Estimates for ideal, clean interfaces

Crystal & Method & Ideal work of separation [J m-2] \\
\hline
R-3m Ti8C5(01-15) on Cmcm CaTi2O4(010) & surrogate r2SCAN+rVV10 & 3.37 \\
Im-3m Li(111) on P63/mmc Ru(10-11) & surrogate r2SCAN+rVV10 & 2.89 \\